Machine-learning estimates, not calculations

trigonal Ti3O(0001)/cubic Ca(111) stack; estimated r2SCAN+rVV10; ideal work of separation (W_sep) 2.2 J/m2